Surrogate-model predictions for possibly hypothetical materials (not calculations).

With ML-DFT (r2SCAN), we obtain for CsMn(SCN)3 (P21/c) a r2SCAN high-frequency relative permittivity of 3.15.